Fe(110)/BiOCl(001) was studied in ML-r2SCAN+rVV10 (remark: this method failed a lab check), where its work of separation equals 0.65 J/m².
Within ML-r2SCAN+rVV10, TiAl(101) on IrO2(100) (rutile structure) (remark: this method failed a lab check) is found to have a work of separation of 5.62 J/m².
Within ML-r2SCAN+rVV10, Ga(010)/WO3(001) (remark: this method failed a lab check) is found to have a work of separation of 0.84 J/m².
Ta(110)/tungsten carbide-type TaN(10−10) was studied in ML-r2SCAN+rVV10 (remark: this method failed a lab check), where its work of separation equals 4.05 J/m².
Ba(110) on MoC(10−10) (tungsten carbide structure) was studied in ML-r2SCAN+rVV10 (remark: this method failed a lab check), where its work of separation equals 2.40 J/m².
Tl(0001)/C49-type TiSi2(010) was studied in ML-r2SCAN+rVV10 (remark: this method failed a lab check), where its work of separation equals 1.18 J/m².
Within ML-r2SCAN+rVV10, Cu3Au(111)/CaTiO3(001) (remark: this method failed a lab check) is found to have a work of separation of 0.88 J/m².
Within ML-r2SCAN+rVV10, Rh(001)/Pt2Si(112) (remark: this method failed a lab check) is found to have a work of separation of 4.08 J/m².